Values estimated by a neural network for materials that may not exist (not first-principles results).

compound; functional; remark; work of separation W_sep [J/m^2]
lanthanum oxyfluoride (101) on top of manganese selenide (100); ML-r2SCAN+rVV10; this method failed a lab check; 0.98